AlTh5Sb2 (#140), (211) facet; ML-PBEsol; work function φ: 3.34 eV